ML-r²SCAN predicts that Ti3Y on amorphous SiO2 (remark: a learned potential made the glass; this method failed a lab check) has an effective work function of 3.27 eV.

ML-r²SCAN predicts that a largely disordered Cu₃Ba gate on a-Al₂O₃, with 7 O/nm² at the interface (remark: a learned potential made the glass; this method failed a lab check) has an effective work function of 3.68 eV.

ML-r²SCAN gives a largely disordered CdPt gate on a-HfO₂, with 2 O/nm² at the interface (remark: a learned potential made the glass; this method failed a lab check) an effective work function of 5.15 eV.

ML-r²SCAN gives a BiTa gate on a-ZrO₂ (remark: a learned potential made the glass; this method failed a lab check) an effective work function of 4.28 eV.